Estimated by a model fitted to DFT

{"compound": "rhombohedral Sb2TeSe2(0001)/rhombohedral MoS2(0001) interface", "method": "ML-predicted r²SCAN+rVV10", "work of separation [J/m²]": 0.28}
{"compound": "I4/mmm Hf3Te2(001) on Fm-3m NiSi2(111)", "method": "ML-predicted r²SCAN+rVV10", "work of separation [J/m²]": 0.45}
{"compound": "tetragonal MoO2(100)/hexagonal Ti2InN(0001) interface", "method": "ML-predicted r²SCAN+rVV10", "work of separation [J/m²]": 4.27}
{"compound": "hexagonal Nb2GaC(0001)/rhombohedral ZnSnF6(01-12) interface", "method": "ML-predicted r²SCAN+rVV10", "remark": "this method failed a lab check: work of separation", "work of separation [J/m²]": 2.65}